{"formula": "Ga2HgSiSeTe3", "sg": "P-1", "xc": "ML-r2SCAN", "mean lattice thermal conductivity with one isotope of each element at 300 K by the Boltzmann equation in r2SCAN [W/(m K)]": 1.28}
{"formula": "orthorhombic DyAl3C3", "sg": "Pnma", "case": "temperature: 300", "xc": "ML-r²SCAN+rVV10", "mean lattice thermal conductivity with one isotope of each element at 300 K by the Boltzmann equation in r2SCAN [W/(m K)]": 8.6}
{"formula": "hexagonal Sr3SbN", "sg": "P63/mmc", "case": "T/K = 300", "xc": "ML-r²SCAN+rVV10", "isotopically pure lattice thermal conductivity [W/(m K)]": 2.76}
{"formula": "orthorhombic MgP2", "sg": "Pna21", "xc": "ML-r2SCAN", "mean lattice thermal conductivity with one isotope of each element at 300 K by the Boltzmann equation in r2SCAN [W/(m K)]": 12.4}